Estimated by a model fitted to DFT

- SrTl(111) on NbGe2(0001): ML-predicted r2SCAN+rVV10 work of separation 1.78 J/m²
- CoSi(110) on Rb2P3(111): ML-predicted r2SCAN+rVV10 (remark: this method failed a lab check: work of separation) work of separation 0.95 J/m²
- Fm-3m HfN(100) on F-43m YPtSb(100): ML-predicted r2SCAN+rVV10 (remark: this method failed a lab check: work of separation) work of separation 1.83 J/m²
- Fe2B(101) on cubic C(111): ML-predicted r2SCAN+rVV10 (remark: this method failed a lab check: work of separation) work of separation 4.08 J/m²
- Ti5Si3(0001) on WN(0001): ML-predicted r2SCAN+rVV10 work of separation 5.9 J/m²
- NaI(100) on MgCl2(0001): ML-predicted r2SCAN+rVV10 work of separation 0.17 J/m²
- K(110) on TaC(001) (rock salt structure): ML-predicted r2SCAN+rVV10 (remark: this method has passed no lab check, and failed one on pairs that react) work of separation 0.78 J/m²
- Al3Sc(111)/MgF2(100): ML-predicted r2SCAN+rVV10 (remark: this method failed a lab check: a work of adhesion's change between two substrates) work of separation 0.33 J/m²
- PtGe(011) on Na(100): ML-predicted r2SCAN+rVV10 work of separation 1.57 J/m²
- LiPd(10-10) on Nd(0001): ML-predicted r2SCAN+rVV10 work of separation 2.91 J/m²
- LaBi(100) on SnO2(110): ML-predicted r2SCAN+rVV10 (remark: this method failed a lab check: work of separation) work of separation 1.46 J/m²
- Im-3m Fe(100) on Pm-3m ScRh3(111): ML-predicted r2SCAN+rVV10 work of separation 4.05 J/m²
- Pt3Ge(112) on Cu2ZnSnSe4(100): ML-predicted r2SCAN+rVV10 (remark: this method failed a lab check: work of separation) work of separation 1.67 J/m²
- Pd3Sn(111) on FeP2(010): ML-predicted r2SCAN+rVV10 (remark: this method failed a lab check: work of separation) work of separation 2.73 J/m²
- LiGa(111) on MoC(10-11): ML-predicted r2SCAN+rVV10 work of separation 2.27 J/m²
- Pt(001)/B-terminated VB2(0001): ML-predicted r2SCAN+rVV10 (remark: this method has passed no lab check, and failed one on pairs that react) work of separation 4.43 J/m²